Estimates from a network trained on simulations

La$_6$P$_3$N$_2$S (No. 46)
functional: ML-r²SCAN+rVV10
single-crystal elastic constant C66: 40.4 GPa

SrCaP$_2$O$_7$ (No. 2)
functional: ML-r²SCAN+U and HSE06
ε$_{ionic}$: 5.7